{"formula": "BaCu2Ge2O7", "sg": "Pnma", "case": "(001) slab, from the bulk band edges", "xc": "ML-HSE06", "electron affinity (EA) [eV]": 3.62}
{"formula": "Nb2SbIrO8", "sg": "I41md", "case": "(101) slab, from the bulk band edges", "xc": "ML-HSE06", "electron affinity (EA) [eV]": 4.23}
{"formula": "CoGa2Te4", "sg": "I-42m", "case": "(103) slab, from the bulk band edges", "xc": "ML-r2SCAN+rVV10", "electron affinity (EA) [eV]": 4.59}
{"formula": "BaAu2SiS4", "sg": "C2221", "case": "(011) surface, from the bulk band edges", "xc": "ML-HSE06", "electron affinity (EA) [eV]": 3.75}